Output of a DFT surrogate for known or invented materials

[ML-r²SCAN] YLa4Ca in P4/mmm, no. 123, neutral vacancy on the yttrium sublattice (V_Y), Y-rich: formation energy = 1.38 eV
[ML-r²SCAN] Sn2MgY2 in Immm, no. 71, neutral vacancy on the yttrium sublattice (V_Y), Y-rich: formation energy = 2.77 eV
[ML-r²SCAN] Nb2CdO4 in Pbcm, no. 57, neutral vacancy on the niobium sublattice (V_Nb), Nb-rich: formation energy = 4.13 eV
[ML-r²SCAN+rVV10] Mo2SeS3 in P-6m2, no. 187, neutral vacancy on the sulfur sublattice (V_S), S-rich: formation energy = 3.19 eV